Neural-network predictions for possibly hypothetical materials (not calculations):

[ML-r2SCAN with hybrid band edges] a-VO₁.₈₂N₀.₄₅/1L WS₂ (remark: a learned potential made the glass; this method failed a lab check): conduction band offset (barrier for electrons) = -0.25 eV
[ML-r2SCAN with hybrid band edges] a-NbTaO₅/GaN (remark: a learned potential made the glass; this method failed a lab check): conduction band offset (barrier for electrons) = 0.89 eV
[ML-r2SCAN with hybrid band edges] a-Y₀.₈Si₀.₂O₁.₁₆N₀.₂₉/AlGaAs₂ (remark: a learned potential made the glass; this method failed a lab check): conduction band offset (barrier for electrons) = 1.23 eV
[ML-r2SCAN with hybrid band edges] a-Ge₀.₉Lu₀.₁O₁.₁₉N₀.₅₁/4H-SiC (remark: a learned potential made the glass; this method failed a lab check): conduction band offset (barrier for electrons) = -0.29 eV
[ML-r2SCAN with hybrid band edges] a-Ta₀.₉Y₀.₁O₂.₄/GaN (remark: a learned potential made the glass; this method failed a lab check): conduction band offset (barrier for electrons) = 1.33 eV
[ML-r2SCAN with hybrid band edges] a-Pr₀.₇Nd₀.₃O₁.₅/1L MoSe₂ (remark: a learned potential made the glass; this method failed a lab check; 4f levels left out): conduction band offset (barrier for electrons) = 3.14 eV
[ML-r2SCAN with hybrid band edges] amorphous Si0.8Be0.2O1.8 on GaN (remark: a learned potential made the glass; this method failed a lab check): conduction band offset (barrier for electrons) = 4.10 eV
[ML-r2SCAN with hybrid band edges] a-BInO₃/4H-SiC (remark: a learned potential made the glass; this method failed a lab check): conduction band offset (barrier for electrons) = -0.98 eV
[ML-r2SCAN with hybrid band edges] a-Er₀.₅Si₀.₅O₁.₂₇P₀.₃₂/3C-SiC (remark: a learned potential made the glass; this method failed a lab check; 4f levels left out): conduction band offset (barrier for electrons) = 2.82 eV
[ML-r2SCAN with hybrid band edges] a-Sc₂Hf₂O₇/GaN (remark: a learned potential made the glass; this method failed a lab check): conduction band offset (barrier for electrons) = 1.80 eV
[ML-r2SCAN with hybrid band edges] amorphous Sc0.8Zn0.2O1.4 on GaN (remark: a learned potential made the glass; this method failed a lab check): conduction band offset (barrier for electrons) = 1.46 eV
[ML-r2SCAN with hybrid band edges] a-Si₀.₇Mg₀.₃O₁.₇/GaAs (remark: a learned potential made the glass; this method failed a lab check): conduction band offset (barrier for electrons) = 3.30 eV
[ML-r2SCAN with hybrid band edges] a-Si₀.₇P₀.₃O₁.₈₅/1L WS₂ (remark: a learned potential made the glass; this method failed a lab check): conduction band offset (barrier for electrons) = 2.78 eV
[ML-r2SCAN with hybrid band edges] a-Nb₀.₉Zr₀.₁O₂.₄₅/4H-SiC (remark: a learned potential made the glass; this method failed a lab check): conduction band offset (barrier for electrons) = -0.18 eV
[ML-r2SCAN with hybrid band edges] amorphous La2O3 on monolayer WSe2 (remark: a learned potential made the glass; this method failed a lab check): conduction band offset (barrier for electrons) = 3.08 eV
[ML-r2SCAN with hybrid band edges] a-Zr₀.₇Si₀.₃O₂/Ge (remark: a learned potential made the glass; this method failed a lab check): conduction band offset (barrier for electrons) = 2.62 eV